Calculated results with some random noise added

Crystal & Space group & System & Theory & Remark & Result \\
\hline
4H-silicon carbide & - & complex formed by a substitutional vanadium impurity at the Si site and a substitutional Be impurity at the Si site & approximate DFT-HSE06 & at or just beyond a band edge in HSE06 & transition level above valence band (-2/-3) 2.96 eV \\
monoclinic HfO2 & P21/c & La on Hf's site next to Ta on Hf's site & approximate DFT-HSE06 & the host may rearrange around La_Hf–Ta_Hf(+2) & transition level above valence band (+2/+1) 0.02 eV \\
IGZO (InGaZnO$_4$) & P2/m & complex formed by an O vacancy defect and a substitutional N impurity at the O site, an ordered alloy & approximate DFT-HSE06 & - & transition level above valence band (+1/-1) 3.14 eV \\
magnesium oxide (MgO) & - & complex formed by a substitutional F impurity at the O site and a substitutional B impurity at the Mg site & approximate DFT-HSE06 & B_Mg–F_O(-2) can rearrange into a lower defect; B_Mg–F_O can rearrange into a lower defect; at or just beyond a band edge in HSE06 & transition level above valence band (-1/-2) 6.78 eV \\